Mg1 Rb6 Se4 in P63mc was studied in ML-r²SCAN+rVV10 and HSE06, where its strongest infrared line equals 225 cm-1.
Within ML-r2SCAN, As4 Ba1 O17 Zn6 in R-3m is found to have a strongest infrared line of 760 cm-1.
Br9 I3 Sn2 Sr4 in P-1 was studied in ML-r²SCAN+rVV10 and r²SCAN, where its strongest infrared line equals 102 cm-1.
BaMo2O6 in C2/m was studied in ML-r²SCAN+U and HSE06, where its strongest infrared line equals 492 cm-1.
Cl2 Hg3 S2 in P-3c1 was studied in ML-r²SCAN+rVV10 and r²SCAN, where its strongest infrared line equals 167 cm-1.
Within ML-r2SCAN, H10C10BrN2 in C2221 is found to have a strongest infrared line of 1822 cm-1.
Within ML-r2SCAN, Ag1 Fe1 Ge1 O4 in I-4 is found to have a strongest infrared line of 719 cm-1.
Ba3 Hg1 O8 Ru2 in P-1 was studied in ML-r²SCAN and PBEsol+U, where its strongest infrared line equals 638 cm-1.
Within ML-r²SCAN+U and PBEsol+U, Cu2SiF9 in C2 is found to have a strongest infrared line of 719 cm-1.
terbium(III) phosphate in I41/amd was studied in ML-r2SCAN, where its strongest infrared line equals 1012 cm-1.
Within ML-r²SCAN+rVV10 and r²SCAN, K2 O6 P2 in Immm is found to have a strongest infrared line of 1046 cm-1.
Mg1 O13 Se6 in R-3 was studied in ML-r2SCAN, where its strongest infrared line equals 652 cm-1.
Within ML-r2SCAN, CaLaNTe in R3m is found to have a strongest infrared line of 270 cm-1.
Er2 Mo2 O13 Sn3 in Pbcn was studied in ML-r²SCAN and HSE06, where its strongest infrared line equals 488 cm-1.
Ba2AuAs in R-3m was studied in ML-r²SCAN+rVV10 and r²SCAN, where its strongest infrared line equals 111 cm-1.
NaLaSe2 in R-3m was studied in ML-r²SCAN and HSE06, where its strongest infrared line equals 139 cm-1.
In4 Mg1 S7 in P-3m1 was studied in ML-r2SCAN, where its strongest infrared line equals 195 cm-1.
ordered K0.5Li0.5Br in P4/nmm was studied in ML-r²SCAN+rVV10 and r²SCAN, where its strongest infrared line equals 265 cm-1.
Within ML-r2SCAN, In2 Mg1 O6 Ti1 in R-3 is found to have a strongest infrared line of 391 cm-1.
tellurium(VI) oxide in C2/m was studied in ML-r²SCAN+rVV10 and r²SCAN, where its strongest infrared line equals 533 cm-1.
C12H24IKO6 in R-3 was studied in ML-r²SCAN+rVV10 and r²SCAN, where its strongest infrared line equals 1598 cm-1.
Ag1 Ho1 Se2 in R-3m was studied in ML-r2SCAN, where its strongest infrared line equals 123 cm-1.
Al9 O2 S13 Tl3 in Cc was studied in ML-r2SCAN, where its strongest infrared line equals 645 cm-1.
Within ML-r²SCAN+rVV10 and r²SCAN, KZn2GaSe4 in I-42m is found to have a strongest infrared line of 208 cm-1.